Estimates for ideal, clean interfaces

{"compound": "Pmn21 WTe2(001) on Fm-3m SrF2(111)", "method": "surrogate r2SCAN+rVV10", "remark": "this method failed a lab check: work of separation", "work of separation W_sep [J m-2]": 0.24}
{"compound": "Zr2Ni (110) grown on PtTe (0001)", "method": "surrogate r2SCAN+rVV10", "work of separation W_sep [J m-2]": 2.4}
{"compound": "silver (111) grown on lutetium niobate (110)", "method": "surrogate r2SCAN+rVV10", "remark": "this method failed a lab check: work of separation", "work of separation W_sep [J m-2]": 0.78}
{"compound": "TmMg (110) grown on nickel diantimonide (010)", "method": "surrogate r2SCAN+rVV10", "work of separation W_sep [J m-2]": 2.63}